Formula  Method  Unrelaxed work of separation [J/m²]
W(110)/single-layer WSi2N4  ML-r2SCAN+rVV10  0.42
monolayer ZrS3 on In(001)  ML-r2SCAN+rVV10  0.38
1T-TaS2/single-layer WSe2  ML-r2SCAN+rVV10  0.33
monolayer h-BN on IrO2(110)  ML-r2SCAN+rVV10  0.70
Ir(111)/single-layer MoSi2N4  ML-r2SCAN+rVV10  0.50
monolayer SnS on NbN(100)  ML-r2SCAN+rVV10  1.60
Pt(111)/single-layer PtTe2  ML-r2SCAN+rVV10  1.79
ZrN(100)/single-layer h-BN  ML-r2SCAN+rVV10  0.47
monolayer phosphorene on Pd(110)  ML-r2SCAN+rVV10  3.29
Sn(100)/single-layer WSSe (S side down)  ML-r2SCAN+rVV10  0.39
Ni(100)/single-layer MoTe2  ML-r2SCAN+rVV10  1.54
TiSe2/single-layer SnSe2  ML-r2SCAN+rVV10  0.24